These calculated values have been blurred a little, so none is exact.

According to approximate r²SCAN, the E(As site, In0.5Ga0.5As atomic layer 3) − E(main interface site) for substitutional S on the As site at the In0.5Al0.5As/In0.5Ga0.5As(001) interface (2D concentration of 1.44×10¹⁴ atoms per cm²) equals about 0.04 eV.
The predicted energy with respect to the main interfacial site when replacing Si in the silicon interior for In in place of Ge or Si at the interface of Si0.5Ge0.5 on Si(110) (1.19×10¹⁴ per cm²) (remark: the alloy is an ordered stand-in), using approximate HSE, is about 0.3 eV.
Evaluating the energy of the interstitial configuration at the interface, measured from the primary interface site for Mg substituting for Ge or Si at the Si0.75Ge0.25/Si(110) heterointerface (2D concentration of 1.19×10¹⁴ atoms per cm²) (remark: another sort of site lies lower; the alloy is an ordered stand-in) with approximate r²SCAN gives about 0.0 eV.
Here the energy at the Ga site in bulk GaAs relative to the main interface site for Be_Al or Be_Ga at the AlAs/GaAs(001) interface (2D concentration of 1.56×10¹⁴ atoms per cm²) is given by approximate HSE as -0.1 eV.
In the approximate r²SCAN description of an interfacial Fe impurity occupying the Al, Ga or In site in the In0.5Al0.5As-on-In0.5Ga0.5As(001) heterostructure (2D concentration of 1.44×10¹⁴ atoms per cm²), the energy at the Ga site in bulk In0.5Ga0.5As relative to the main interface site is about 0.0 eV.
Here the energy at the As site in bulk In0.5Al0.5As relative to the main interface site for Se_As or Se_P at the In0.5Al0.5As/InP(001) interface (2D concentration of 1.43×10¹⁴ atoms per cm²) is given by approximate HSE as about 0.1 eV.
For substitutional O on the As site at the AlAs/GaAs(001) interface (2D concentration of 1.56×10¹⁴ atoms per cm²) (remark: a nearly equal site gives another shift), the relative energy when substituting for As in the first GaAs atomic layer (main interface site = 0) at the approximate r²SCAN level of theory is about 0.03 eV.
Modelling Fe in place of Al or Ga at the interface of Al0.25Ga0.75N on GaN(0001) (2.85×10¹⁴ per cm²) with approximate HSE, one finds that the energy at the Ga site in bulk GaN relative to the main interface site is 0.08 eV.
Next is Sn in place of Ge or Si at the interface of Ge on Si0.25Ge0.75(001) (1.59×10¹⁴ per cm²) (remark: the alloy is an ordered stand-in), where approximate r²SCAN puts the energy change on moving the dopant from the main interface site to the Si site in the sixth atomic layer on the Si0.25Ge0.75 side at -0.01 eV.
For Mn in place of Al or Ga at the interface of AlN on GaN(0001) (2.85×10¹⁴ per cm²) (remark: a nearly equal site gives another shift), the E(Ga site, GaN atomic layer 3) − E(main interface site) expected from approximate r²SCAN is 0.03 eV.
